K4Tl8S3O3 [C2/c], (010) surface | ML-r²SCAN | ionization energy 3.9 eV
BeGe2MgNa2S2 [Pma2, orthorhombic], (011) surface plane | ML-r²SCAN | ionization energy 3.6 eV
LiMgN4TiV [Pc, monoclinic], (010) surface plane | ML-r²SCAN | ionization energy 4.5 eV
PtS2 [R-3m, rhombohedral], (0001) surface plane | ML-r²SCAN | ionization energy 6.3 eV